Estimates for ideal, clean interfaces

## Al3Sc(111) coating on LaScO3(100)
ML-r2SCAN+rVV10 results
remark: this method failed a lab check: a work of adhesion's change between two substrates
separation work: 1.3 J m-2

## YGe(001) [Cmcm]/MoO2(101) [P4_2/mnm]
ML-r2SCAN+rVV10 results
ideal work of separation (W_sep): 2.1 J m-2

## P63/mmc LaSeF(10-10) on Fd-3m Ge(110)
ML-r2SCAN+rVV10 results
ideal work of separation (W_sep): 0.5 J m-2

## Be(0001) [P6_3/mmc]/Sr3As4(010) [Fdd2]
ML-r2SCAN+rVV10 results
remark: this method failed a lab check: work of separation
ideal work of separation (W_sep): 1.2 J m-2

## Sr4P2O(001) [I4/mmm]/C(110) [Fd-3m]
ML-r2SCAN+rVV10 results
ideal work of separation (W_sep): 1.1 J m-2

## P4/mmm MnIr(110) on Pm-3m ZrRu(100)
ML-r2SCAN+rVV10 results
ideal work of separation (W_sep): 4.7 J m-2

## AlF3(10-11) [R-3c]/NaN3(11-20) [R-3m]
ML-r2SCAN+rVV10 results
ideal work of separation (W_sep): 0.3 J m-2

## Im-3m Cs(100) on Fm-3m Au(100)
ML-r2SCAN+rVV10 results
ideal work of separation (W_sep): 1.3 J m-2

## ZrGe2(021) [Cmcm]/RuAl(111) [Pm-3m]
ML-r2SCAN+rVV10 results
ideal work of separation (W_sep): 4.3 J m-2

## Ta2O5(100) [C2/c]/SrCl2(111) [Fm-3m]
ML-r2SCAN+rVV10 results
ideal work of separation (W_sep): 0.4 J m-2

## NbN(10-11) [P-6m2]/Ru(10-10) [P6_3/mmc]
ML-r2SCAN+rVV10 results
ideal work of separation (W_sep): 4.9 J m-2

## Hf2Si(001) [I4/mcm]/TaP(001) [I4_1md]
ML-r2SCAN+rVV10 results
ideal work of separation (W_sep): 5.2 J m-2